# A fitted model's guesses for known or invented materials

## MoCu2S4 (2L)
ML-r²SCAN+rVV10 results
remark: this method failed a lab check
interfacial work of separation: 0.282 J/m2

## rhombohedral B1 Pt6 Y2 in R-3m
ML-r2SCAN results
estimated E_gap: 0.00 eV